Surrogate-model predictions

| formula | symmetry | system | method | remark | result |
|---|---|---|---|---|---|
| 2H-AlN | - | Y<sub>Al</sub>–Ni<sub>i</sub> complex | ML-HSE06 | shallow levels aren't counted | (1+/0) donor level below the conduction band 2.97 eV |
| hexagonal GaN | - | Ta<sub>Ga</sub>–N<sub>i</sub> complex | ML-HSE06 | - | complex binding energy ((Ta<sub>Ga</sub>-N<sub>i</sub>)<sup>1-</sup> from Ta<sub>Ga</sub><sup>0</sup> + N<sub>i</sub><sup>1-</sup>, > 0 is attractive) 1.69 eV |
| cubic BN | - | I<sub>N</sub>–O<sub>N</sub> complex | surrogate HSE06 | shallow levels aren't counted | (0/1-) acceptor level above the valence band 5.38 eV |
| m-ZrO<sub>2</sub> | - | complex of substitutional Se on the O site and a vanadium interstitial defect | ML-predicted HSE06 | shallow levels aren't counted | (1+/0) donor level above the valence band 4.05 eV |
| 3C-SiC | F-43m | diffusion of interstitial Ti, net charge 0 | estimated r²SCAN | - | migration barrier 2.27 eV |
| rhombohedral LaAlO<sub>3</sub> | - | Cd<sub>Al</sub>–Na<sub>i</sub> complex | estimated HSE06 | - | complex binding energy ((Cd<sub>Al</sub>-Na<sub>i</sub>)<sup>0</sup> from Cd<sub>Al</sub><sup>1-</sup> + Na<sub>i</sub><sup>1+</sup>, > 0 is attractive) 0.33 eV |
| rhombohedral LiTaO<sub>3</sub> | R3c | diffusion of interstitial Br, singly positive | ML-estimated r²SCAN | - | migration barrier 1.03 eV |
| alpha-quartz SiO2 | P3221 | Re on Si's site next to interstitial vanadium (V, which isn't a vacancy) | ML-HSE06 | shallow levels aren't counted | (0/1-) acceptor level above the valence band 6.64 eV |
| zinc-blende GaAs | F-43m | B<sub>Ga</sub>–Be<sub>Ga</sub> complex | estimated HSE06 | - | complex binding energy (neutral pair from neutral constituents, > 0 is attractive) -0.07 eV |
| diamond cubic Si | Fd-3m | B<sub>Si</sub>–S<sub>Si</sub> complex | ML-predicted HSE06 | - | complex binding energy (neutral pair from neutral constituents, > 0 is attractive) 1.4 eV |
| alpha-Al<sub>2</sub>O<sub>3</sub> | R-3c | C<sub>Al</sub>–P<sub>O</sub> complex | ML-HSE06 | shallow levels aren't counted | (2+/0) transition level above the valence band 2.49 eV |
| cubic BAs | F-43m | Na<sub>B</sub>–Si<sub>As</sub> complex | estimated HSE06 | shallow levels aren't counted | (1+/0) donor level above the valence band 0.02 eV |